Surrogate-model predictions for known or invented materials.

Crystal  Symmetry  System  Theory  Remark  Result
SmAgTe2  P3m1  -  ML-DFT-HSE06  4f levels left out  predicted energy gap 1.72 eV
TaRu(101)/Ru(101̄0)  -  -  ML-r²SCAN+rVV10  this method failed a lab check  work of separation 5.61 J/m^2
NbCr2  Fd-3m  Cr and Nb on each other's sites, charge: 0  ML-DFT-r2SCAN  -  energy required to interchange two atoms on nearby lattice sites 1.40 eV
SSb₃Ti₅  P6₃/mcm, no. 193  -  ML-DFT-r2SCAN  -  formation energy per atom -0.82 eV atom⁻¹
Tl/GaN(0001̄)  -  -  ML-DFT-r2SCAN  -  γ_int 1.64 J/m^2
Au with Tc in solid solution (850 K)  -  -  ML-DFT-r2SCAN  -  grain boundary segregation free energy -0.10 eV
Ge₅La₃  Fdd2, no. 43  -  ML-r²SCAN, quasi-harmonic to first order  -  r²SCAN orientation-averaged coefficient of linear thermal expansion at 300 K 13.6 ppm/°C
V(110) on HfSiO4(101) (zircon structure)  -  -  ML-r²SCAN+rVV10 with HSE06 band edges  -  n-type Schottky barrier height 2.61 eV